# A fitted model's guesses for possibly hypothetical materials

| Crystal | Symmetry | Case | Theory | Remark | Result |
|---|---|---|---|---|---|
| MgTe<sub>2</sub>O<sub>5</sub>(110) grown on LiCl(100) | - | - | ML-r2SCAN+rVV10 with HSE06 band edges | - | band offset VBM(MgTe<sub>2</sub>O<sub>5</sub>) − VBM(LiCl) 1.55 eV |
| carbon | P6<sub>3</sub>/mmc | dilute substitutional B dopant | ML-r2SCAN+rVV10 | - | enthalpy of dissolution of the solute from its elemental form 1.04 eV |
| Mg<sub>2</sub>SbTe<sub>2</sub>Y | P3m1 | (11-20) surface plane | ML-r2SCAN+rVV10 | - | VBM depth below vacuum 4.82 eV |
| R-3m HgIn(01-12) on P6/mmm TaB2(0001), fit 2 | - | - | ML-r2SCAN+rVV10 | this method failed a lab check | work of interfacial separation 2.96 J/m^2 |
| Se<sub>4</sub>SiSr<sub>2</sub> | P2<sub>1</sub>/m | - | ML-r2SCAN and r2SCAN+rVV10 | - | static ε<sub>r</sub> 13.5 |
| TaN/β-Ga<sub>2</sub>O<sub>3</sub>(100) interface | - | - | ML-r²SCAN | - | interfacial energy -2.53 J/m^2 |
| junction between β-Al<sub>0.25</sub>In<sub>0.5</sub>Ga<sub>1.25</sub>O<sub>3</sub> and β-AlIn<sub>0.25</sub>Ga<sub>0.75</sub>O<sub>3</sub> grown on β-Al<sub>0.25</sub>Ga<sub>1.75</sub>O<sub>3</sub>(−201) | - | - | an ML model of a dielectric-dependent hybrid + spin-orbit coupling | this method failed a lab check | band offset VBM(β-Al<sub>0.25</sub>In<sub>0.5</sub>Ga<sub>1.25</sub>O<sub>3</sub>) − VBM(β-AlIn<sub>0.25</sub>Ga<sub>0.75</sub>O<sub>3</sub>) 0.45 eV |
| Cu<sub>3</sub>Ni<sub>21</sub>Si<sub>8</sub> | I4/m | - | ML-PBEsol | - | bulk modulus B 225 GPa |